Machine-learning estimates, not calculations

[ML-HSE06] α-quartz SiO2 [P3221], nearest-neighbour pair of the K_Si substitutional defect and Sc on the Si sublattice: stabilization energy of the pair in K_Si(+1) + Sc_Si(-1) → K_Si–Sc_Si(0) = 2.07 eV
[ML-predicted HSE06] monoclinic HfO2, substitutional W on the Hf sublattice paired with a Na interstitial: association energy for W_Hf(-1) + Na_i(-1) → W_Hf–Na_i(-2) = 1.2 eV
[ML-predicted HSE06] wurtzite GaN [P63mc], H interstitial next to Mg occupying one Ga site: pair binding energy for a Fermi level at the valence band's top = 0.98 eV
[ML-predicted HSE06] monoclinic Ga2O3, single Co interstitial directly beside substitutional Ag on the Ga site: pair binding energy (Ag_Ga(-1) + Co_i(+2) → Ag_Ga–Co_i(+1)) = 1.48 eV
[surrogate HSE06] alpha-Ge, complex of P replacing a Ge atom and S on the Ge site: neutral-state association energy = 0.92 eV
[ML-HSE06] rhombohedral LaAlO3, nearest-neighbour configuration of Si occupying one Al site and one P atom in place of a host Al atom: stabilization energy of the pair in P_Al(-1) + Si_Al(+1) → P_Al–Si_Al(0) = 0.21 eV
[ML-estimated HSE06] zinc-blende SiGe [F-43m], arsenic at a germanium site next to a phosphorus atom occupying a silicon site, an ordered alloy: energy gain upon As_Ge(+1) + P_Si(+1) + e⁻ → As_Ge–P_Si(+1) = -0.04 eV
[surrogate HSE06] zincite (ZnO), F_i interstitial beside a Be atom at an interstitial site: binding energy of the neutral pair = 3.5 eV
[ML-HSE06] monoclinic ZrO2 [P21/c], Mn_Zr-Cu_i pair: energy released by the reaction Mn_Zr(+2) + Cu_i(+2) → Mn_Zr–Cu_i(+4) = -0.27 eV
[ML-estimated HSE06] tetragonal SrTiO3 [I4/mcm], Ga_Ti-Ta_Sr complex: binding energy (positive if they attract) (Fermi level at the host's own trapped hole's level) = 0.12 eV
[surrogate HSE06] diamond, complex of Ge in place of one C atom and an extra, interstitial Cu atom: equilibrium binding energy at the conduction band's bottom = 0.49 eV
[surrogate HSE06] crystalline InGaZnO4, with Ga and Zn ordered in rows, Te_O-Li_i complex: energy lowering upon pairing, Te_O(+2) + Li_i(+1) → Te_O–Li_i(+3) = -0.25 eV
[surrogate HSE06] zinc-blende GaAs, substitutional P on the Ga sublattice beside F in place of one As atom: binding energy (positive if they attract) (F_As(0) + P_Ga(0) → F_As–P_Ga(0)) = 1.92 eV
[estimated HSE06 hybrid DFT] 4H-silicon carbide, vanadium at the Si position paired with Cu in an interstitial position: association energy ((vanadium_{Si}–Cu_{i})[0] formed from vanadium_{Si}[1−] + Cu_{i}[1+], energy released on pairing) = 1.29 eV
[estimated HSE06] θ-Al2O3, In_Al-In_Al pair: binding energy (Fermi level at the conduction band's bottom) = -0.01 eV
[ML-estimated HSE06] bixbyite In2O3, nearest-neighbor pair of interstitial In and a Be interstitial: binding energy at E_F = the host's own trapped hole's level = -1.64 eV